Approximate values from a learned model for known or invented materials:

Calculations on orthorhombic antiperovskite Sr3SiO(100) contacted by fluorite-type PtIn2(111) with ML-r2SCAN+rVV10 with HSE06 band edges (remark: this method failed a lab check) yield an electron barrier of 0.76 eV.

With ML-r2SCAN+rVV10 with HSE06 band edges, we obtain for trigonal La2O2S(0001) contacted by tetragonal NbAs(101), coincidence cell 2 (remark: this method failed a lab check) an electron barrier of 1.12 eV.

Calculations on tetragonal BaSe3(100) contacted by cubic HfN(100) with ML-r2SCAN+rVV10 with HSE06 band edges (remark: this method failed a lab check) yield an electron barrier of 0.83 eV.

With ML-r2SCAN+rVV10 with HSE06 band edges, we obtain for hexagonal PbI2(0001) [4H polytype] contacted by orthorhombic Pd3Te2(010) (remark: this method failed a lab check) an electron barrier of -0.02 eV.

Calculations on β-NaN3(01-12) contacted by α2-Ti3Al(0001) with ML-r2SCAN+rVV10 with HSE06 band edges (remark: this method failed a lab check) yield an electron barrier of 1.76 eV.

With ML-r2SCAN+rVV10 with HSE06 band edges, we obtain for tetragonal HfO2(001) contacted by fluorite-type PtIn2(111) (remark: this method failed a lab check) an electron barrier of 1.50 eV.

Calculations on cubic BeSe(110) contacted by bcc Nb(110) with ML-r2SCAN+rVV10 with HSE06 band edges (remark: this method failed a lab check) yield an electron barrier of 1.06 eV.

With ML-r2SCAN+rVV10 with HSE06 band edges, we obtain for P-3m1 ZrTe2(0001) on Pnma SrY2O4(001) (remark: this method failed a lab check) an electron barrier of 3.59 eV.

With ML-r2SCAN+rVV10 with HSE06 band edges, we obtain for rhombohedral Sr3P2O8(0001) contacted by hexagonal Zr5Ge3(0001) (remark: this method failed a lab check) an electron barrier of 2.37 eV.

With ML-r2SCAN+rVV10 with HSE06 band edges, we obtain for tetragonal BaHfN2(001) contacted by TiSi2(021) [Cmcm] (remark: this method failed a lab check) an electron barrier of 1.36 eV.

Calculations on perovskite YScO3(001) contacted by β-W(110), coincidence cell 2 with ML-r2SCAN+rVV10 with HSE06 band edges (remark: this method failed a lab check) yield an electron barrier of 2.57 eV.

With ML-r2SCAN+rVV10 with HSE06 band edges, we obtain for P63/mmc NiAs(10-11) on I4/mmm Sr4P2O(001) (remark: this method failed a lab check) an electron barrier of 0.90 eV.

With ML-r2SCAN+rVV10 with HSE06 band edges, we obtain for P63/mmc C(0001) on Fdd2 PtF4(100) (remark: this method failed a lab check) an electron barrier of 1.04 eV.

Calculations on tetragonal CuAlSe2(110) contacted by cubic Co2MnSi(110) with ML-r2SCAN+rVV10 with HSE06 band edges (remark: this method failed a lab check) yield an electron barrier of 0.78 eV.

With ML-r2SCAN+rVV10 with HSE06 band edges, we obtain for cubic BaSnO3(100) contacted by orthorhombic ZrGe2(010) (remark: this method failed a lab check) an electron barrier of -0.67 eV.

With ML-r2SCAN+rVV10 with HSE06 band edges, we obtain for cubic Si(111) contacted by tetragonal CuAu(101) (remark: this method failed a lab check) an electron barrier of 0.70 eV.